Estimates, from a fitted model

Each compound, then its ML-estimated E_g [eV]
NaHoSe2: 3.11
KMn2H3Mo2O8: 2.26
LiIn(ClO3)4: 6.25
Dy0.46Lu0.54VO4: 3.63
Ga1.45Cu0.55Se2.65: 1.65
HgBr0.2Cl1.8: 3.93
Sr2Ca5O12 (P2/c): 4.41
KCeS3: 2.24
KIn3Te5: 1.44
Ag2In2Ge0.95Sn0.05Se6: 1.54
CuMgAlTe3: 2.32
Bi0.75Cr0.25PS3: 1.21
Hf2Al2O7: 5.82
CrGdTeO: 0.97
Ir6Rb32Sb20.79Ge0.21 (P31m, No. 157): 0.56
Be2Te8Pd: 0.57